Estimated by a model fitted to DFT

formula & theory & remark & result \\
\hline
P3121 Te(10-10) on R-3m RbErO2(0001) & ML-predicted r²SCAN+rVV10 & - & work per unit area to separate the interface into two free surfaces 0.4 J/m² \\
P63/mmc Ti2AlC(0001) on Pm-3m ErMg(110) & ML-predicted r²SCAN+rVV10 & - & work per unit area to separate the interface into two free surfaces 3 J/m² \\
CuAu(101)/rock salt-structured CaO(110) & ML-predicted r²SCAN+rVV10 & this method failed a lab check: a work of adhesion's change between two substrates & reversible work per unit area to separate the interface into two free surfaces 1.5 J/m² \\
cubic ZrMo2(111) grown on cubic HfB12(111) & ML-predicted r²SCAN+rVV10 & - & work per unit area to separate the interface into two free surfaces 7.6 J/m² \\
cubic SrHg(110) grown on cubic AlAs(100) & ML-predicted r²SCAN+rVV10 & this method failed a lab check: work of separation & work per unit area to separate the interface into two free surfaces 1.5 J/m² \\
spinel Mg2GeO4(110) grown on orthorhombic BiInO3(100) & ML-predicted r²SCAN+rVV10 & - & work per unit area to separate the interface into two free surfaces 2.8 J/m² \\
AgMg(110)/monoclinic tungsten trioxide-structured WO3(001) & ML-predicted r²SCAN+rVV10 & this method failed a lab check: a work of adhesion's change between two substrates & reversible work per unit area to separate the interface into two free surfaces 1.4 J/m² \\
NaTl-type LiGa(110) grown on tetragonal Ti5Te4(100) & ML-predicted r²SCAN+rVV10 & - & work per unit area to separate the interface into two free surfaces 0.7 J/m² \\
cubic LaH2(111) grown on α-MoGe2(001) & ML-predicted r²SCAN+rVV10 & - & work per unit area to separate the interface into two free surfaces 2.3 J/m² \\
F-43m CdSe(100) on Pm-3m KZnF3(100) & ML-predicted r²SCAN+rVV10 & - & work per unit area to separate the interface into two free surfaces 0.6 J/m² \\
Pm-3m TiRe(110) on Pmmn Cu3Al(100) & ML-predicted r²SCAN+rVV10 & - & work per unit area to separate the interface into two free surfaces 4.3 J/m² \\
CoAl(110)/rock salt-structured KCl(001) & ML-predicted r²SCAN+rVV10 & this method failed a lab check: a work of adhesion's change between two substrates & reversible work per unit area to separate the interface into two free surfaces 0.4 J/m² \\
TiSi2(010) [Fddd] grown on hexagonal WC(10-11) & ML-predicted r²SCAN+rVV10 & - & work per unit area to separate the interface into two free surfaces 3.7 J/m² \\
cubic Laves phase NdPt2(110) grown on 413 MAX phase AlTi4N3(0001) & ML-predicted r²SCAN+rVV10 & - & work per unit area to separate the interface into two free surfaces 4.3 J/m² \\
tetragonal Ti5Se4(110) grown on orthorhombic VB(010) & ML-predicted r²SCAN+rVV10 & - & work per unit area to separate the interface into two free surfaces 2.4 J/m² \\
cubic ZnSe(110) grown on cubic TiNiSn(110) & ML-predicted r²SCAN+rVV10 & - & work per unit area to separate the interface into two free surfaces 2 J/m² \\